According to ML-r2SCAN+rVV10 with HSE06 band edges, 1L tin selenide contacted by niobium diselenide (remark: this method failed a lab check) has an electron barrier height of 1.55 eV. At the ML-r2SCAN+rVV10 with HSE06 band edges level, 1L zirconium diselenide contacted by copper(110) (remark: this method failed a lab check) shows an electron barrier height of 0.24 eV. At the ML-r2SCAN+rVV10 with HSE06 band edges level, 1L gallium telluride contacted by rhodium(100) (remark: this method failed a lab check) shows an electron barrier height of 0.90 eV. According to ML-r2SCAN+rVV10 with HSE06 band edges, monolayer WS2 on graphite (remark: this method failed a lab check) has an electron barrier height of 0.71 eV.